{"compound": "Pm-3m LaSn3(100)/P31c Si3N4(10-10)", "method": "ML-r²SCAN+rVV10", "remark": "this method failed a lab check", "W_sep [J m-2]": 2.18}
{"compound": "R32 Ni3S2(01-12) on P-62m CaP(10-10)", "method": "ML-r²SCAN+rVV10", "remark": "this method failed a lab check", "W_sep [J m-2]": 1.88}
{"compound": "R-3m RbLuSe2(10-14)/Cmc21 MoP2(010)", "method": "ML-r²SCAN+rVV10", "remark": "this method failed a lab check", "W_sep [J m-2]": 0.56}
{"compound": "I-4 Cu2ZnGeTe4(001)/P42/mnm MgTa2O6(100)", "method": "ML-r²SCAN+rVV10", "remark": "this method failed a lab check", "W_sep [J m-2]": 0.44}
{"compound": "Fd-3m ZnGa2O4(111)/P3121 GeO2(10-10)", "method": "ML-r²SCAN+rVV10", "remark": "this method failed a lab check", "W_sep [J m-2]": 2.57}
{"compound": "P-6m2 WC(10-10)/I4/mcm Hf2Si(001)", "method": "ML-r²SCAN+rVV10", "remark": "this method failed a lab check", "W_sep [J m-2]": 5.58}
{"compound": "I4/mmm WSi2(110)/Pm-3m PrB6(111), lattice match 2", "method": "ML-r²SCAN+rVV10", "remark": "this method failed a lab check", "W_sep [J m-2]": 2.33}
{"compound": "C2/c Ta6S(10-1)/F-43m GaN(110)", "method": "ML-r²SCAN+rVV10", "remark": "this method failed a lab check", "W_sep [J m-2]": 3.10}
{"compound": "I41/a BaWO4(101)/Im-3m W(110)", "method": "ML-r²SCAN+rVV10", "remark": "this method failed a lab check", "W_sep [J m-2]": 1.01}
{"compound": "P63/mmc Ti2AlC(0001)/Fm-3m Cu(110), lattice match 3", "method": "ML-r²SCAN+rVV10", "remark": "this method failed a lab check", "W_sep [J m-2]": 4.03}
{"compound": "Fm-3m PbSe(110)/P-4m2 AlInP2(112) [zincblende (110)]", "method": "ML-r²SCAN+rVV10", "remark": "this method failed a lab check", "W_sep [J m-2]": 0.75}
{"compound": "Pm-3m Ni3Ge(100)/F-43m AlP(110)", "method": "ML-r²SCAN+rVV10", "remark": "this method failed a lab check", "W_sep [J m-2]": 3.25}
{"compound": "Pm-3m YZn(110)/C2/c Nb2O5(100)", "method": "ML-r²SCAN+rVV10", "remark": "this method failed a lab check", "W_sep [J m-2]": 2.53}
{"compound": "Pnnm RuP2(001) on C2/m MgV2O6(001)", "method": "ML-r²SCAN+rVV10", "remark": "this method failed a lab check", "W_sep [J m-2]": 1.16}
{"compound": "Pm-3m NdZn(110)/Pnma CaTiO3(010)", "method": "ML-r²SCAN+rVV10", "remark": "this method failed a lab check", "W_sep [J m-2]": 2.16}
{"compound": "Fm-3m PbS(110)/C2/c Bi2Se3O10(110)", "method": "ML-r²SCAN+rVV10", "remark": "this method failed a lab check", "W_sep [J m-2]": 0.38}